Surrogate-model predictions

## P63/mmc Nd(0001) on Pm-3n Nb3Sn(100)
ML-r2SCAN+rVV10 results
interface separation energy: 2.77 J/m^2

## Nb6C5(110)/Pt(100)
ML-r2SCAN+rVV10 results
interface separation energy: 4.6 J/m^2

## HoTl(110)/HfO2(010) (Pbca)
ML-r2SCAN+rVV10 results
remark: this method failed a lab check: work of separation
interface separation energy: 1.97 J/m^2

## Pd2B(010)/AlB2-type YSi2(10-11)
ML-r2SCAN+rVV10 results
interface separation energy: 2.34 J/m^2